Surrogate-model predictions

{"formula": "rutile GeO2", "case": "migration of the Ga_O–V_O pair, q = +1", "xc": "estimated DFT (r2SCAN)", "migration barrier [eV]": 3.01}
{"formula": "diamond cubic Si", "sg": "Fd-3m", "case": "yttrium–sodium defect pair (Y_Si–Na_Si)", "xc": "ML-predicted hybrid DFT (HSE06)", "binding energy (positive if bound) for (Na_Si-Y_Si)^• from Na_Si^× + Y_Si^• [eV]": 2.27}
{"formula": "h-BN", "sg": "P63/mmc", "case": "Sr on B's site next to Zr on B's site", "xc": "estimated hybrid DFT (HSE06)", "binding energy (positive if bound) for neutral defects [eV]": 3.47}
{"formula": "diamond-cubic Ge", "case": "migration of the Sb_Ge–V_Ge pair, q = -1", "xc": "estimated hybrid DFT (HSE06)", "migration barrier [eV]": 0.89}
{"formula": "hcp Ru", "case": "migration of the Lu_Ru–V_Ru pair", "xc": "ML-DFT (r2SCAN)", "migration barrier [eV]": 2.67}
{"formula": "β-Si3N4", "sg": "P6_3/m", "case": "beryllium–sulfur defect pair (Be_i–S_N)", "xc": "estimated hybrid DFT (HSE06)", "binding energy (positive if bound) for (S_N-Be_i)^••• from S_N^• + Be_i^•• [eV]": -1.24}
{"formula": "cubic In2O3", "case": "iron–calcium defect pair (Fe_In–Ca_In)", "xc": "ML-hybrid DFT (HSE06)", "remark": "shallow levels aren't counted", "acceptor ionization energy (0/1-) [eV]": 1.12}
{"formula": "zincite (ZnO)", "case": "tin–carbon defect pair (Sn_Zn–C_O)", "xc": "estimated hybrid DFT (HSE06)", "binding energy (positive if bound) for neutral defects [eV]": 2.46}
{"formula": "2H-AlN", "case": "tin–hafnium defect pair (Sn_Al–Hf_Al)", "xc": "ML-estimated hybrid DFT (HSE06)", "remark": "shallow levels aren't counted", "(0/1-) CTL below the CBM [eV]": 0.72}
{"formula": "monoclinic HfO2", "sg": "P21/c", "case": "vacancy of O next to interstitial Cu", "xc": "estimated hybrid DFT (HSE06)", "binding energy (positive if bound) for (V_O-Cu_i)^•••• from V_O^•• + Cu_i^•• [eV]": -0.62}
{"formula": "ZrSiO4", "sg": "I41/amd", "case": "Mg on Zr's site next to Sn on Si's site", "xc": "ML-predicted hybrid DFT (HSE06)", "binding energy (positive if bound) for (Mg_Zr-Sn_Si)^• from Mg_Zr^• + Sn_Si^× [eV]": 0.55}
{"formula": "α-Al2O3", "sg": "R-3c", "case": "lithium–germanium defect pair (Li_Al–Ge_Al)", "xc": "ML-hybrid DFT (HSE06)", "binding energy (positive if bound) for EF = Ev + Eg/2 [eV]": 1.18}
{"formula": "4H-SiC", "case": "migration of the Nb_Si–V_Si pair, q = -2", "xc": "estimated DFT (r2SCAN)", "migration barrier [eV]": 3.42}
{"formula": "Si2N2O", "sg": "Cmc2_1", "case": "sulfur–niobium defect pair (S_O–Nb_Si)", "xc": "ML-hybrid DFT (HSE06)", "remark": "shallow levels aren't counted", "(1+/0) CTL above the VBM [eV]": 3.21}
{"formula": "cubic Y2O3", "sg": "Ia-3", "case": "lithium–gallium defect pair (Li_i–Ga_Y)", "xc": "ML-hybrid DFT (HSE06)", "binding energy (positive if bound) for neutral defects [eV]": 1.06}
{"formula": "ordered Hf0.5Zr0.5O2", "sg": "Pc", "case": "scandium–iron defect pair (Sc_Hf–Fe_Hf), ordered alloy", "xc": "ML-predicted hybrid DFT (HSE06)", "binding energy (positive if bound) for (Fe_Hf-Sc_Hf)′′ from Fe_Hf′ + Sc_Hf′ [eV]": -0.11}
{"formula": "α-quartz SiO2", "sg": "P3221", "case": "interstitial F next to interstitial K", "xc": "ML-predicted hybrid DFT (HSE06)", "remark": "shallow levels aren't counted", "(1+/0) CTL above the VBM [eV]": 0.93}
{"formula": "GaN", "sg": "P63mc", "case": "Re migration by the vacancy mechanism, wurtzite, on Ga's site, paired with a vacancy of Ga, charge +1", "xc": "estimated hybrid DFT (HSE06)", "migration barrier [eV]": 3.05}
{"formula": "zinc-blende GaAs", "sg": "F-43m", "case": "Mn on Ga's site next to Se on As's site", "xc": "estimated hybrid DFT (HSE06)", "binding energy (positive if bound) for (Mn_Ga-Se_As)^• from Mn_Ga^× + Se_As^• [eV]": 0.32}
{"formula": "rhombohedral LaAlO3", "sg": "R-3c", "case": "Ca on La's site next to Ta on La's site", "xc": "estimated hybrid DFT (HSE06)", "binding energy (positive if bound) for (Ca_La-Ta_La)′′ from Ca_La′ + Ta_La′ [eV]": -0.01}
{"formula": "tetragonal ZrO2", "case": "cobalt hopping between interstitial positions, q = +1", "xc": "ML-predicted DFT (r2SCAN)", "migration barrier [eV]": 1.91}
{"formula": "anatase (TiO2)", "case": "magnesium–fluorine defect pair (Mg_Ti–F_O)", "xc": "surrogate hybrid DFT (HSE06)", "binding energy (positive if bound) for (F_O-Mg_Ti)′ from F_O^• + Mg_Ti′′ [eV]": 0.39}
{"formula": "monoclinic Ga2O3", "case": "strontium–phosphorus defect pair (Sr_Ga–P_O)", "xc": "estimated hybrid DFT (HSE06)", "binding energy (positive if bound) for (P_O-Sr_Ga)^•••• from P_O^••••• + Sr_Ga′ [eV]": 2.61}
{"formula": "MgO", "sg": "Fm-3m", "case": "potassium–zirconium defect pair (K_i–Zr_Mg)", "xc": "ML-predicted hybrid DFT (HSE06)", "remark": "shallow levels aren't counted", "(3+/2+) CTL below the CBM [eV]": 2.28}